These calculated values have been blurred a little, so none is exact

HfZrO4 (Pc), Sr-on-Hf substitution immediately neighbouring the Y_Hf substitutional defect, an ordered alloy; approximate HSE06 (remark: the host may rearrange around Sr_Hf–Y_Hf(+2); the host may rearrange around Sr_Hf–Y_Hf(+1)); location of ε(+2/+1) above the valence band edge: -0.32 eV
m-HfO2, interstitial N beside a S atom occupying an O site; approximate HSE06 (remark: S_O–N_i(+3) can rearrange into a lower defect; S_O–N_i(+1) can rearrange into a lower defect; S_O–N_i can rearrange into a lower defect; a level of S_O–N_i may be missing); +3/+1 thermodynamic level (from VBM): 1.67 eV